Throughout this document, values are a machine-learned model's estimates of what the named functional would produce, not calculations or measurements. Some random noise has been added.

Density functional theory with ML-predicted HSE06 puts the pair dissociation energy (energy needed to split the neutral pair into isolated neutral defects) for an empty Y lattice site and interstitial Zn in adjacent positions in the Y2O3 (Ia-3) lattice at 8.4 eV.
The defect binding energy (pair and separate parts all uncharged, positive means bound) obtained with ML-predicted HSE06 for the nearest-neighbour configuration of an interstitial Ag atom and Sr on the Ge sublattice in Ge (Fd-3m) is 2.36 eV.
According to ML-predicted HSE06, the neutral-pair binding energy (positive when the pair is more stable than its separate neutral parts) for the nearest-neighbour pair of P occupying one Ca site and a single Sn atom replacing Ca in fluorite CaF2 equals 1.18 eV.
System: the Fe_i defect attached to the vacancy-dopant cluster Ga4V in Si (Fd-3m) (remark: all defects neutral); functional: ML-predicted HSE06; interstitial-to-cluster binding energy: 2.1 eV.
For a pair of adjacent defects in SrTiO3 comprising the V_Sr defect and a single Ge atom replacing Ti, the pair binding energy (neutral charge states, negative if unbound) at the ML-predicted HSE06 level of theory is -0.1 eV.
If you need the binding energy (drop in energy from two distant neutral defects to one neutral pair) for a defect pair in monolayer MoSe2 with substitutional O on the Se site next to an added Mo atom on top of the layer, ML-predicted HSE06 gives 1.14 eV.
Method: ML-predicted r2SCAN; property: interface segregation energy (referenced to the dopant inside the semiconductor, negative if the best interface site attracts it); structure: Bi substituting for Ge at the interface of Ge(001) with an overlayer of CoSi (FeSi type) (remark: an idealized interface); value: -0.98 eV.
Method: ML-predicted r2SCAN+rVV10; property: work of separation (relaxed, with the impurity staying on whichever surface gives the lower energy); structure: the Bi(0001)-on-TiSi2(010) (C49 structure) interface carrying F at 1.71 monolayer coverage (remark: this method has passed no lab check, and failed one on pairs that react); value: about 0.4 J/m².
In the case of the RuAl(110)-on-Sr-ended orthorhombic perovskite-type SrHfO3(101) interface carrying a sheet density of 4.5e14 B atoms per cm² (remark: not checked against measurements), the relaxed adhesion energy (work per area to split the interface, minimized over which surface keeps the impurity) from ML-predicted r2SCAN is 1.8 J/m2.
At the ML-predicted HSE06 level, the pairing energy (isolated neutral defects minus neutral pair, positive if bound) for a defect pair in germanium with one Pt atom in place of a host Ge atom next to a single B interstitial is about 2.0 eV.
We report the ML-predicted HSE06 neutral-state binding energy for a defect pair in Hf0.5Zr0.5O2 in hafnia's polar orthorhombic form, with Hf and Zr in alternate (001) planes with one P atom in place of a host Zr atom next to a single Cu atom replacing Zr as 4.4 eV.
Property: relaxed work of separation; system: the Rh(111)/baddeleyite-type ZrO2(-111) stack with H impurities at 1.1e15 cm⁻² between the layers (remark: this method failed a lab check: a work of adhesion's change between two substrates); ML-predicted r2SCAN+rVV10 value: 0.70 J/m2.
The ML-predicted HSE06 interstitial trapping energy (energy before capture minus energy after, neutral charge states throughout) for the complex formed when the Cu interstitial joins a complex of one vacancy and four As on adjoining lattice sites in silicon is 2.9 eV.
The table lists the ML-predicted r2SCAN segregation energy (minimum dopant energy over interface sites minus its energy within the semiconductor) for the vanadium interstitial where amorphous Ta0.7Ga0.3O2.2 meets Si(001) (remark: an idealized interface; a learned potential made the glass) as about 0.2 eV.
